Estimated by a model fitted to DFT

ML-predicted hybrid DFT (HSE06) predicts that C on In's site next to Si on O's site in bixbyite In2O3 (Ia-3) has a binding energy ((C_In-Si_O)^••• formed from C_In^• + Si_O^••, > 0 is attractive) of 2.75 eV. ML-hybrid DFT (HSE06) predicts that a defect pair of a Si antisite on the O site and S on the O site in α-quartz silicon dioxide (P3221, No. 154) has a binding energy ((S_O-Si_O)′ formed from S_O^× + Si_O′, > 0 is attractive) of 0.94 eV. ML-hybrid DFT (HSE06) gives Si hopping between interstitial positions in tetragonal strontium titanium oxide (I4/mcm, No. 140) (q = 0) a migration barrier of 1.26 eV. surrogate DFT (r2SCAN) gives Ag migration by the vacancy mechanism in TiSi2 (Fddd) (C54, on Si's site, paired with a vacancy of Si) a migration barrier of 1.3 eV. ML-predicted hybrid DFT (HSE06) predicts that a defect pair of C on the Ga site and Ba on the Ga site in wurtzite gallium(III) nitride has a binding energy ((Ba_Ga-C_Ga)^•• formed from Ba_Ga^• + C_Ga^•, > 0 is attractive) of 1.39 eV. surrogate hybrid DFT (HSE06) gives Bi on Ge's site next to interstitial Na in diamond-cubic Ge (Fd-3m) a binding energy (neutral pair from neutral constituents, > 0 is attractive) of 0.08 eV. estimated hybrid DFT (HSE06) gives a defect pair of Na on the Zr site and In on the Hf site in ordered Hf0.5Zr0.5O2 (Pc, No. 7) (an ordered alloy) (remark: shallow levels aren't counted) a (-1/-2) CTL below the CBM of 4.35 eV. ML-predicted hybrid DFT (HSE06) gives Sc on Zr's site next to interstitial Zr in monoclinic ZrO2 (P21/c) a binding energy ((Sc_Zr-Zr_i)′ formed from Sc_Zr′ + Zr_i^×, > 0 is attractive) of 0.42 eV. surrogate hybrid DFT (HSE06) gives Mg on Si's site next to S on C's site in 4H-SiC (P63mc) (remark: shallow levels aren't counted) a (+1/0) CTL below the CBM of 2.8 eV. estimated DFT (r2SCAN) gives Ru hopping between interstitial positions in orthorhombic disilicon dinitride oxide (Cmc21, No. 36) (q = +1) a migration barrier of 0.65 eV. ML-estimated hybrid DFT (HSE06) gives a defect pair of C in an interstitial position and Li on the Zn site in zinc-blende ZnTe a binding energy ((Li_Zn-C_i)^× formed from Li_Zn′ + C_i^•, > 0 is attractive) of 0.78 eV. ML-predicted hybrid DFT (HSE06) gives a defect pair of Na on the Sn site and Hf on the Sn site in cassiterite (stannic oxide) a binding energy ((Hf_Sn-Na_Sn)′′ formed from Hf_Sn^× + Na_Sn′′, > 0 is attractive) of 0.59 eV. ML-predicted hybrid DFT (HSE06) gives a defect pair of Nb on the La site and Be on the La site in A-lanthanum(III) oxide a binding energy ((Be_La-Nb_La)′′′ formed from Be_La′′ + Nb_La′, > 0 is attractive) of 0.49 eV. ML-estimated DFT (r2SCAN) gives migration of the S_As–V_As pair in zinc-blende gallium(III) arsenide (F-43m, No. 216) (q = -1) a migration barrier of 2.62 eV. ML-estimated hybrid DFT (HSE06) predicts that Ga on Al's site next to P on Al's site in alpha-Al2O3 (R-3c) (remark: shallow levels aren't counted) has a (0/-2) CTL above the VBM of 6.09 eV. surrogate hybrid DFT (HSE06) gives a defect pair of C in an interstitial position and Y on the Ca site in fluorite calcium fluoride (remark: shallow levels aren't counted) a (-1/-2) CTL above the VBM of 9.15 eV. ML-hybrid DFT (HSE06) predicts that a defect pair of Lu on the In site and C on the Ga site in CuAu-I ordered In0.5Ga0.5As (an ordered alloy) has a binding energy ((C_Ga-Lu_In)^• formed from C_Ga^• + Lu_In^×, > 0 is attractive) of 0.14 eV. estimated hybrid DFT (HSE06) gives a defect pair of F in an interstitial position and a substitutional As atom in diamond (carbon) a binding energy ((As_C-F_i)^× formed from As_C^• + F_i′, > 0 is attractive) of 0.89 eV. ML-hybrid DFT (HSE06) predicts that a defect pair of P on the As site and Mo on the B site in cubic boron arsenide has a binding energy (neutral pair from neutral constituents, > 0 is attractive) of 0.52 eV. surrogate hybrid DFT (HSE06) predicts that Sb on Ge's site next to Se on O's site in rutile GeO2 (P42/mnm) has a binding energy ((Sb_Ge-Se_O)^••• formed from Sb_Ge^• + Se_O^••, > 0 is attractive) of -0.79 eV. ML-estimated hybrid DFT (HSE06) gives a defect pair of P on the Ge site and F on the Si site in zinc-blende Si0.5Ge0.5 (an ordered alloy) a binding energy ((F_Si-P_Ge)^•• formed from F_Si^• + P_Ge^•, > 0 is attractive) of 0.58 eV. ML-estimated hybrid DFT (HSE06) predicts that a defect pair of Cu in an interstitial position and a substitutional As atom in diamond cubic silicon (remark: shallow levels aren't counted) has a (+2/+1) CTL above the VBM of 0.57 eV. surrogate DFT (r2SCAN) gives Ni migration by the interstitial mechanism in InP (F-43m) (zinc-blende, charge +1) a migration barrier of 0.53 eV. ML-DFT (r2SCAN) predicts that migration of the K_Cd–V_Cd pair in zinc-blende cadmium telluride (F-43m, No. 216) (q = -3) has a migration barrier of 1.56 eV.